1. Mn$_{2}$Ir$_{2}$Th$_{3}$ (space group No. 71): ML-r²SCAN predicted band-gap energy 0.00 eV
2. Ba$_{2}$As$_{7}$Cl (space group No. 198): ML-r²SCAN enthalpy of formation -0.89 eV/atom